Values estimated by a neural network.

ML-r²SCAN run on LiGe2As2 (space group #166) finished: shear modulus = 21.5 GPa
an ML model of a dielectric-dependent hybrid with spin–orbit coupling run on junction between SrZrO3 and LaGaO3 on PbHf0.5Ge0.5O3(001) (remark: this method failed a lab check) finished: electron barrier from the first layer into the second = 0.00 eV
ML-r²SCAN run on Ti3SiC2 (space group P63/mmc) finished: plasma frequency = 4.34 eV
an ML model of the study of adsorption in HSE06+D4 (starting from r2SCAN+rVV10's structures) run on Ti15MnC15H (space group #166), (10-17) surface finished: adsorption energy of H by HSE06+D4 = -0.75 eV
ML-r2SCAN+rVV10 run on glassy TaNbTiOx (Ta:Nb:Ti = 70:15:15) (remark: a learned potential made the glass) finished: formation energy = -3.03 eV/atom
ML-r2SCAN+rVV10 run on BiAu2Sr (space group #225), (2 1 1) surface finished: work function = 3.51 eV
ML-r2SCAN+rVV10 run on VY4P (space group #15) finished: bulk modulus = 56 GPa
ML-r²SCAN run on SrMoO4 (space group C2/m), at 300 K finished: isotopically pure lattice thermal conductivity = 1.37 W/(m K)
ML-r²SCAN run on Al4MnNi3 (space group #123) finished: plasma frequency = 4.86 eV
ML-r²SCAN run on GaIn4Te3O3 (space group #10) finished: mean electron effective mass = 0.41 m_e
ML-r²SCAN run on VNbCu2Ag2Rb2Te8 (space group #3) finished: electronic permittivity by r2SCAN = 7.50
ML-r2SCAN+rVV10 run on hexagonal Sm(0001) deposited on rhombohedral Bi2Te3(0001) (remark: this method failed a lab check) finished: work of separation = 1.91 J/m²
ML-r²SCAN run on tungsten, Cu at infinite dilution finished: heat of solution from its element = 1.63 eV
ML-r2SCAN on a learned potential's paths run on silver aluminate (space group #166), interstitial Ag diffusion, ion charge: 1, path: the easiest finished: migration barrier = 0.13 eV
ML-r2SCAN+U and HSE06 run on Ni5MgCa2O8 (space group #5) finished: electronic permittivity = 4.35
ML-r2SCAN with HSE06 band edges run on cesium hexafluorophosphate (space group #148), S_F defect (remark: further charges may be stable) finished: transition level above valence band (+1/0) = 3.65 eV
ML-HSE06 run on Na2MnTe2 (space group Ibam) finished: electronic permittivity = 5.08
ML-r²SCAN run on Zn3Ir electrode on ZrO2 (remark: a learned potential made the glass; this method failed a lab check) finished: effective work function = 3.86 eV
ML-r2SCAN+rVV10 run on C6H9IN2O6P2 (space group P-1) finished: formation energy = -0.70 eV/atom
ML-r2SCAN with HSE06 band edges run on Au2Ga on top of GaN(0001) (remark: this method failed a lab check) finished: electron barrier = 1.03 eV
ML-r2SCAN+rVV10 run on Bi8Sc4Rb9Cl3 (space group #6) finished: predicted band gap = 0.11 eV
ML-r2SCAN with HSE06 band edges run on neodymium niobate (space group #13), V_O defect, under the most favorable growth conditions for the defect (remark: further charges may be stable) finished: formation energy with Fermi level in mid gap = -0.50 eV
ML-HSE06 run on Rh2Ni2ZrTi2As4 (space group #6) finished: predicted band gap = 0.00 eV
ML-r²SCAN run on LiHgAsO4 (space group I-4) finished: mean electron effective mass = 0.43 m_e